# Properties predicted by machine learning for possibly hypothetical materials

Within ML-DFT-r2SCAN, NbCr$_{3}$SiMo$_{5}$W$_{6}$ (Pmmm, #47) is found to have a largest intraband plasma frequency of 4.71 eV. Within ML-DFT-r2SCAN, RhIr$_{3}$In$_{4}$Ca$_{8}$F$_{4}$ (P4/nmm, #129) is found to have a largest intraband plasma frequency of 3.13 eV. Within ML-DFT-r2SCAN, Cu$_{2}$Zn$_{3}$Y (Pmc2$_{1}$, #26) is found to have a largest intraband plasma frequency of 5.17 eV. Within ML-DFT-r2SCAN, Zn$_{5}$Sc$_{2}$ (Pbam, #55) is found to have a largest intraband plasma frequency of 4.21 eV. Hf$_{6}$C$_{3}$OTa$_{2}$ (C2/m, #12) was studied in ML-DFT-r2SCAN, where its largest intraband plasma frequency equals 3.67 eV. Within ML-DFT-r2SCAN, Tm$_{5}$PtBa (P4/mmm, #123) is found to have a largest intraband plasma frequency of 2.67 eV. Within ML-DFT-r2SCAN, Sc$_{4}$GeO$_{2}$P (I4/mmm, #139) is found to have a largest intraband plasma frequency of 3.67 eV. Within ML-DFT-r2SCAN, Sr2HfCaMg4 (P21) is found to have a largest intraband plasma frequency of 2.78 eV. GaZn$_{5}$Ca$_{2}$ (Cmcm, #63) was studied in ML-DFT-r2SCAN, where its largest intraband plasma frequency equals 4.67 eV. Within ML-DFT-r2SCAN, PdLaGe$_{2}$ (Cmcm, #63) is found to have a largest intraband plasma frequency of 5.13 eV. Within ML-r2SCAN+rVV10, Al$_{3}$Th$_{4}$ (P6$_{3}$/mcm, #193) is found to have a largest intraband plasma frequency of 4.27 eV. CuZn$_{3}$B$_{4}$O$_{12}$ (R32, #155) was studied in ML-r2SCAN+U, where its largest intraband plasma frequency equals 0.90 eV. Within ML-DFT-r2SCAN, SnAl$_{4}$Pt$_{3}$Sr$_{2}$ (P-4m2, #115) is found to have a largest intraband plasma frequency of 5.45 eV. Cu$_{5}$InBa$_{3}$As$_{3}$Cl$_{3}$F$_{6}$ (C2/m, #12) was studied in ML-DFT-r2SCAN, where its largest intraband plasma frequency equals 2.53 eV. Sn$_{3}$Ag$_{4}$Y$_{2}$Ge (P-4m2, #115) was studied in ML-DFT-r2SCAN, where its largest intraband plasma frequency equals 4.66 eV. Within ML-DFT-r2SCAN, YTiIr2Al4 (Amm2) is found to have a largest intraband plasma frequency of 4.13 eV. Within ML-DFT-r2SCAN, AuCd3S6 (C2/m) is found to have a largest intraband plasma frequency of 2.20 eV. Within ML-r2SCAN+rVV10, SnSbGe (Imm2, #44) is found to have a largest intraband plasma frequency of 7.90 eV. Within ML-DFT-r2SCAN, In$_{6}$Ta$_{3}$Au (P2$_{1}$/m, #11) is found to have a largest intraband plasma frequency of 3.18 eV. ZnPd$_{2}$Sc (P4/mmm, #123) was studied in ML-DFT-r2SCAN, where its largest intraband plasma frequency equals 6.46 eV. Au$_{8}$RhB$_{2}$ (C2/m, #12) was studied in ML-DFT-r2SCAN, where its largest intraband plasma frequency equals 5.65 eV. ScLaSi$_{3}$ (P6$_{3}$/mmc, #194) was studied in ML-DFT-r2SCAN, where its largest intraband plasma frequency equals 3.88 eV. Within ML-DFT-r2SCAN, Ru$_{5}$ScGe$_{4}$ (P4/mmm, #123) is found to have a largest intraband plasma frequency of 5.28 eV. Within ML-DFT-r2SCAN, Pd$_{9}$V$_{2}$Mo (P4/mmm, #123) is found to have a largest intraband plasma frequency of 3.46 eV. Ta4YC4 (I4/m) was studied in ML-DFT-r2SCAN, where its largest intraband plasma frequency equals 4.36 eV. Within ML-DFT-r2SCAN, La2W2GeSi (P4mm) is found to have a largest intraband plasma frequency of 3.31 eV. Zn$_{2}$Ag$_{3}$ (Immm, #71) was studied in ML-DFT-r2SCAN, where its largest intraband plasma frequency equals 8.97 eV. Al$_{2}$Cu$_{7}$Y$_{3}$ (R-3m, #166) was studied in ML-DFT-r2SCAN, where its largest intraband plasma frequency equals 4.08 eV. Ru$_{2}$Ba$_{8}$Sb (C2/m, #12) was studied in ML-DFT-r2SCAN, where its largest intraband plasma frequency equals 1.68 eV. GaCd$_{4}$La$_{2}$Sb$_{3}$ (P-4m2, #115) was studied in ML-DFT-r2SCAN, where its largest intraband plasma frequency equals 3.76 eV. Al$_{6}$Zn$_{4}$Pd (P6$_{3}$mc, #186) was studied in ML-DFT-r2SCAN, where its largest intraband plasma frequency equals 5.54 eV. Within ML-DFT-r2SCAN, Ir$_{2}$TiB$_{2}$ (Fddd, #70) is found to have a largest intraband plasma frequency of 3.50 eV.